Surrogate-model predictions

We ran estimated HSE06 on a vacancy of O next to interstitial Mn in monoclinic HfO2 and found that its association energy for v_O(-1) + Mn_i(-1) → v_O–Mn_i(-2) is 1.04 eV. When Ga on Cu's site next to interstitial H in cuprite Cu2O is calculated with surrogate HSE06, the binding energy of the neutral pair is -0.07 eV. When a B atom occupying a Ga site paired with a F interstitial in crystalline InGaZnO4, with Ga and Zn ordered in rows is calculated with estimated HSE06, the charge-conserving binding energy for B_Ga(0) + F_i(+1) → B_Ga–F_i(+1) is 0.97 eV. We ran surrogate HSE06 on an Ag_B substitution next to Si substituting for B in h-BN (P63/mmc) and found that its fixed-charge binding energy for Ag_B(0) + Si_B(+1) → Ag_B–Si_B(+1) is 0.82 eV. We ran estimated HSE06 on a complex of the Ta-on-La substitution and substitutional Cl on the O site at nearest-neighbour separation in hexagonal La2O3 (P-3m1) and found that its charge-neutral pair binding energy is 0.9 eV. When the Sc-on-Ga substitution immediately neighbouring one O atom in place of a host As atom in zinc-blende GaAs is calculated with ML-HSE06, the complex binding energy for total charge -1 is 0.92 eV. We ran ML-HSE06 on one As atom in place of a host Si atom adjacent to an extra Li atom between lattice sites in diamond cubic Si (Fd-3m) and found that its binding energy with pair and constituents neutral is 0.04 eV. We ran ML-estimated HSE06 on Zr in place of one Al atom beside P replacing an Al atom in wurtzite AlN and found that its E_B (neutral) is 1.21 eV.